ordered SrGa0.75Al1.25O4 (P1, No. 1)
functional: ML-DFT-HSE06
predicted VBM–CBM gap: 5.26 eV

AmGa3Ag3Cl19 (C2/c, No. 15)
functional: ML-DFT-HSE06
predicted VBM–CBM gap: 0.75 eV

H19C14N3O5 (P21/c, No. 14)
functional: ML-DFT-HSE06
predicted VBM–CBM gap: 3.42 eV

TlBr4 (C2/m, No. 12)
functional: ML-DFT-HSE06
predicted VBM–CBM gap: 2.37 eV

Ba2NiAlN3 (Pmc21, No. 26)
functional: ML-DFT-HSE06
predicted VBM–CBM gap: 1.75 eV

Ba20Sb3As2P5Se5 (Cmce, No. 64)
functional: ML-GW (G0W0@r²SCAN)
predicted VBM–CBM gap: 1.56 eV

HfTa2O7 (C2/c)
functional: ML-DFT-HSE06
predicted VBM–CBM gap: 4.94 eV

(NO2)7Sb8(PO2)F48 (Immm, No. 71)
functional: ML-DFT-HSE06
predicted VBM–CBM gap: 5.37 eV

SrSnGePb3Se6 (C2/c, No. 15)
functional: ML-DFT-HSE06
predicted VBM–CBM gap: 0.78 eV

Li2Mg3F8 (C2/m, No. 12)
functional: ML-DFT-HSE06
predicted VBM–CBM gap: 9.57 eV

Zr3Co8Cu (R3m, No. 160)
functional: ML-DFT-HSE06
predicted VBM–CBM gap: 0.00 eV

K6Sc3Ga2AgBr18 (P-1, No. 2)
functional: ML-DFT-HSE06
predicted VBM–CBM gap: 3.34 eV

Li2MgPuO4 (P2/m)
functional: ML-DFT-HSE06
predicted VBM–CBM gap: 3.09 eV

Zr4NiPd (Cmmm)
functional: ML-DFT-HSE06
predicted VBM–CBM gap: 0.00 eV

CaMgAl3Tl3Si3O14 (P-1, No. 2)
functional: ML-DFT-HSE06
predicted VBM–CBM gap: 4.50 eV

FrAgCu2C4 (I222, No. 23)
functional: ML-DFT-HSE06
predicted VBM–CBM gap: 2.24 eV